Estimated by a model fitted to DFT

Task: estimate the estimated r2SCAN+rVV10 result for hexagonal Nb2GaC(10-10) grown on hexagonal Lu(0001).
Answer: work of separation 2.76 J/m2

Q: What does estimated r2SCAN+rVV10 give for hexagonal Be(0001) grown on hexagonal Tc(10-10)?
A: The work of separation is 4.29 J/m2.

Task: estimate the estimated r2SCAN+rVV10 result for I4/mmm WSi2(001) on P-3m1 SrMg2As2(0001) (remark: this method failed a lab check: work of separation).
Answer: work of separation 1.3 J/m2

Task: estimate the estimated r2SCAN+rVV10 result for rhombohedral B13C2(0001) grown on cubic TaIr3(111).
Answer: work of separation 5 J/m2

Q: What does estimated r2SCAN+rVV10 give for P63/mmc La(0001) on P42/nmc HfO2(101) (remark: this method failed a lab check: work of separation)?
A: The work of separation is 1.76 J/m2.

Task: estimate the estimated r2SCAN+rVV10 result for a film of CuPd(110) on zabuyelite-structured Li2CO3(001) (remark: this method failed a lab check: a work of adhesion's change between two substrates).
Answer: work of separation 0.51 J/m2

Q: What does estimated r2SCAN+rVV10 give for cubic Au(110) grown on hexagonal V2AlC(0001)?
A: The work of separation is 3.55 J/m2.

Q: What does estimated r2SCAN+rVV10 give for cubic TiRe(100) grown on tetragonal NbTe4(100)?
A: The work of separation is 2.66 J/m2.